Surrogate-model predictions

{"formula": "Fd-3m La2Hf2O7(110) on Pnma NaMgF3(001)", "xc": "ML-r2SCAN+rVV10", "W_sep [J/m2]": 0.8}
{"formula": "orthorhombic yttrium monosilicide (001)/AlB2-type ytterbium disilicide (11-20) junction", "xc": "ML-r2SCAN+rVV10", "W_sep [J/m2]": 1.6}
{"formula": "α-Pt2Si (100)/orthorhombic silicon disulfide (010) junction", "xc": "ML-r2SCAN+rVV10", "remark": "this method failed a lab check: work of separation", "W_sep [J/m2]": 0.4}
{"formula": "α-Li3N (11-20)/monoclinic zirconia (111) junction", "xc": "ML-r2SCAN+rVV10", "W_sep [J/m2]": 2.2}
{"formula": "Pnma Co2Si(100) on P63mc CdS(11-20)", "xc": "ML-r2SCAN+rVV10", "remark": "this method failed a lab check: work of separation", "W_sep [J/m2]": 2.1}
{"formula": "WC-type molybdenum phosphide (10-10)/bcc lithium (111) junction", "xc": "ML-r2SCAN+rVV10", "W_sep [J/m2]": 2.5}
{"formula": "Fm-3m Rh(100) on P63/mmc Be(10-11)", "xc": "ML-r2SCAN+rVV10", "W_sep [J/m2]": 5.4}
{"formula": "hexagonal YCu5 (10-10)/hexagonal LiPd (10-10) junction", "xc": "ML-r2SCAN+rVV10", "W_sep [J/m2]": 3.1}
{"formula": "cubic ytterbium (110)/orthorhombic titanium digermanide (111) junction", "xc": "ML-r2SCAN+rVV10", "W_sep [J/m2]": 2.2}
{"formula": "Pm-3n Nb3Pt(100) on Fm-3m Cu(110)", "xc": "ML-r2SCAN+rVV10", "W_sep [J/m2]": 3.8}
{"formula": "I4/m Ti5Te4(100) on P-3m1 ZrSe2(0001)", "xc": "ML-r2SCAN+rVV10", "remark": "this method failed a lab check: work of separation", "W_sep [J/m2]": 0.3}
{"formula": "Pm-3m CuAu3(100) on Fd-3m CoAl2O4(100)", "xc": "ML-r2SCAN+rVV10", "remark": "this method failed a lab check: work of separation", "W_sep [J/m2]": 1.9}
{"formula": "silica (001) [P4_12_12]/CaFe2O4-type strontium yttrium oxide (001) junction", "xc": "ML-r2SCAN+rVV10", "W_sep [J/m2]": 2.3}
{"formula": "hexagonal potassium phosphide (10-10)/orthorhombic ruthenium diphosphide (010) junction", "xc": "ML-r2SCAN+rVV10", "W_sep [J/m2]": 0.7}
{"formula": "cubic titanium nitride (100)/CsCl-type PrHg (100) junction", "xc": "ML-r2SCAN+rVV10", "W_sep [J/m2]": 1.7}
{"formula": "Pm-3n Nb3Au(110) on Pbcn Rh2O3(001)", "xc": "ML-r2SCAN+rVV10", "remark": "this method failed a lab check: work of separation", "W_sep [J/m2]": 5.5}